Throughout this document, values are a machine-learned model's estimates of what the named functional would produce, not calculations or measurements. Some random noise has been added.

The estimated r2SCAN functional places the dopant segregation energy (best interface site relative to the semiconductor interior, negative if the interface is preferred) for Be on a host lattice site at the a-Zr0.9Al0.1O1.95/Si (100) interface (remark: an idealized interface; a learned potential made the glass) at -1.12 eV.
We report the estimated r2SCAN dopant segregation energy (positive if the dopant prefers the semiconductor interior to every interface site) for the Ir (fcc)/Si (111) heterointerface hosting the Sb-on-Si substitution (remark: an idealized interface) as -1.5 eV.
The estimated r2SCAN data give the segregation energy (best interface site versus semiconductor bulk, negative values favour pile-up) for ZrVSi on Si (100) with substitutional S at the interface (remark: an idealized interface) as -3.17 eV.
For reference, the estimated r2SCAN segregation energy (minimum dopant energy over interface sites minus its energy within the semiconductor) for interstitial Co located at the Ge (110)/TaC boundary (remark: an idealized interface) is -2.62 eV.
